crystal	symmetry	functional	result
K₂AgCl₂F₂	Cmce	ML-r2SCAN	m_dh* 3.9 m₀
AlₓGa₁₋ₓN (x = 0.8125)/In₀.₁₂₅Al₀.₆₂₅Ga₀.₂₅N heterojunction grown on Al₀.₀₆₂₅Ga₀.₉₃₇₅N(0001)	-	ML-HSE06 + SOC	estimated energy gap of Al₀.₈₁₂₅Ga₀.₁₈₇₅N 4.6 eV